Output of a DFT surrogate for possibly hypothetical materials.

ML-r²SCAN+rVV10 shifted to the HSE06 gap predicts that tetragonal Zr3GeO7 (P4, No. 75) has an estimated absorption onset relative to the band gap of 0.251 eV.
ML-r²SCAN shifted to the HSE06 gap gives tetragonal Bi2Hf2O5S2 (I4/mmm, No. 139) an estimated absorption onset relative to the band gap of 0.798 eV.
ML-r²SCAN+U+rVV10 shifted to the HSE06 gap gives Li7TiMn7Ag7Cl31 (P-1) an estimated absorption onset relative to the band gap of 0.213 eV.
ML-r²SCAN shifted to the HSE06 gap gives rhombohedral BaTa2O3(PO4)2 (R-3c, No. 167) an estimated absorption onset relative to the band gap of 0.249 eV.
ML-r²SCAN+rVV10 shifted to the HSE06 gap gives cubic Mg3CdTe4 (P-43m, No. 215) an estimated absorption onset relative to the band gap of 0.028 eV.
ML-r²SCAN+U shifted to the HSE06 gap gives orthorhombic KFeSi4O10 (P21212, No. 18) an estimated absorption onset relative to the band gap of 0.087 eV.
ML-r²SCAN+rVV10 shifted to the HSE06 gap predicts that rhombohedral Mn2TeCl2 (R-3m, No. 166) has an estimated absorption onset relative to the band gap of 0.957 eV.
ML-r²SCAN+rVV10 shifted to the HSE06 gap gives orthorhombic Tl2MnSnS4 (Pnnm, No. 58) an estimated absorption onset relative to the band gap of 0.446 eV.
ML-r²SCAN shifted to the HSE06 gap predicts that triclinic CaZrCr2In4Se12 (P1, No. 1) has an estimated absorption onset relative to the band gap of 0.164 eV.
ML-r²SCAN+rVV10 shifted to the HSE06 gap predicts that CsSnAsS4 (Pnma) has an estimated absorption onset relative to the band gap of 0.192 eV.
ML-r²SCAN shifted to the HSE06 gap+SOC predicts that rhombohedral RbNa2Ag3Bi2 (R-3m, No. 166) has an estimated absorption onset relative to the band gap of 0.106 eV.
ML-r²SCAN+rVV10 shifted to the HSE06 gap gives rhombohedral Tl2CdSnCl6 (R-3, No. 148) an estimated absorption onset relative to the band gap of 0.461 eV.
ML-r²SCAN+U+rVV10 shifted to the HSE06 gap predicts that CsNaMnI4 (P21/m) has an estimated absorption onset relative to the band gap of 0.164 eV.
ML-r²SCAN shifted to the HSE06 gap+SOC predicts that PbMgO2 (Imma) has an estimated absorption onset relative to the band gap of 0.299 eV.
ML-r²SCAN+U shifted to the HSE06 gap gives tetragonal PdF4 (I41/a, No. 88) an estimated absorption onset relative to the band gap of 0.139 eV.
ML-r²SCAN shifted to the HSE06 gap gives BiPbVO5 (Pna21) an estimated absorption onset relative to the band gap of 0.148 eV.